formula; space group; case; functional; remark; result
K3TeSeSBr; Pm; -; ML-HSE06; -; predicted energy gap including spin-orbit interaction 1.86 eV
Cu2NiO2S; Imm2; -; ML-r2SCAN+rVV10; -; average speed of sound 2.71 km/s
P63/mcm Hf5Si3(10-10) on I41/amd TiO2(112); -; -; ML-r2SCAN+rVV10 with HSE06 band edges; this method failed a lab check; Schottky barrier height for holes 3.40 eV
Ta3Mn4Ga; C222; -; ML-r²SCAN; -; 650 nm reflectance 57.0 %
RbHgAsSe3; P2_1/c; -; ML-r2SCAN+rVV10 shifted to the HSE06 gap; -; Δn at 589 nm 0.40
NbNi3; P6_3/mmc; neutral vacancy on the Ni sublattice (V_Ni), Ni-rich; ML-r²SCAN; -; total moment difference (final − initial) 0.00 Bohr magnetons
HfNi2Pt; Pnma; -; ML-r²SCAN; -; ε2^inter(1.5 eV) 36.4
Ge13O14; R-3; -; ML-r2SCAN+U; -; net magnetization 0.000 Bohr magnetons per atom
LiFe3CuSiP6O24; P1; -; ML-r2SCAN+U; -; spin polarization of the current 70 %
Ag4In5; P-1; -; ML-r²SCAN; -; C11 84 GPa
Cs8CrO5(N3)3F; P1; -; ML-r²SCAN; -; net magnetization 0.003 Bohr magnetons per atom
Ir3PdAl4; P4/mmm; -; ML-r²SCAN; -; B 226 GPa